Predictions of a model fitted to DFT:

Within ML-r2SCAN and HSE06, monoclinic SrFeN3 [C2/m] is found to have a high-frequency relative permittivity of 6.83.
Within ML-r2SCAN+rVV10, tetragonal La8BaBi5 [I-4] is found to have an enthalpy of formation of -0.97 eV per atom.
La_Ca in orthorhombic SrCaSi [Pnma] was studied in ML-DD-RSH-CAM (remark: further charges may be stable), where its E(1+/0) - E_VBM equals 0.81 eV.
Within ML-HSE06 + spin-orbit coupling, the Al0.4375In0.5625As/In0.5Al0.4375Ga0.0625As heterojunction, strained to GaAs (001) (remark: this method failed a lab check) is found to have a conduction band discontinuity ΔEc (positive if higher in In0.5Al0.4375Ga0.0625As) of 0.01 eV.
Within ML-r2SCAN on a learned potential's paths, Zn migration by the vacancy mechanism in ZnPdSeO6 [P-31c] (charge: 2, path: the easiest) is found to have an Em of 1.77 eV.
Within ML-r2SCAN+rVV10 with HSE06 band edges, rhombohedral AgScO2(01-12) contacted by cubic NiSi2(110) (remark: this method failed a lab check) is found to have an Ec − EF at the interface of 1.05 eV.
Within ML-r2SCAN+rVV10, the orthorhombic Cu3Al(100)/cubic MgSe2(110) interface (remark: this method failed a lab check) is found to have a work of interfacial separation of 1.36 J/m2.
Within ML-r2SCAN+rVV10, the cubic SrCl2(110)/hexagonal BeO(11-20) interface (remark: this method failed a lab check) is found to have a work of interfacial separation of 0.38 J/m2.
Within ML-DFT-r2SCAN, cubic Gd2HgS4 [Fd-3m] is found to have an average electron effective mass of 0.176 m_e.
monoclinic KHgO [C2/m] was studied in ML-r2SCAN+rVV10, where its average electron effective mass equals 0.72 m_e.
4H-SiC with an a-B0.6Sc0.4O1.5 overlayer was studied in ML-r2SCAN with hybrid band edges (remark: a learned potential made the glass; this method failed a lab check), where its conduction band offset (B0.6Sc0.4O1.5 minus 4H-SiC) equals 1.84 eV.
Within ML-r2SCAN+rVV10 with HSE06 band edges, ML antimonene in contact with Nb(110) (remark: this method failed a lab check) is found to have an Ec − EF at the interface of 0.76 eV.
V_O^× in tetragonal F8Ir8O27 [P-4m2] (O-rich) was studied in ML-DFT-r2SCAN, where its ΔEf equals -0.04 eV.
monoclinic Ba4N2HI [C2] was studied in ML-DFT-HSE06, where its estimated electronic band gap equals 2.07 eV.
Within ML-DFT-HSE06, C_As in monoclinic InAl2As3 [Cc] (remark: further charges may be stable) is found to have an E(0/1−) - E_VBM of 0.04 eV.
amorphous Ge4Si7S56Te33 was studied in ML-r2SCAN+D3 (remark: a learned potential made the glass), where its formation energy equals -0.10 eV per atom.